Machine-learning estimates, not calculations

We ran ML-predicted r2SCAN+rVV10 on Be(0001) on Y2O3(110) (bixbyite structure) (remark: this method failed a lab check: a work of adhesion's change between two substrates) and found that its interfacial work of separation is 1.52 J/m².